Na₂ZnBr₄ (space group P2₁, no. 4) | ML-r2SCAN+rVV10 | hole mass: 2.5 m_e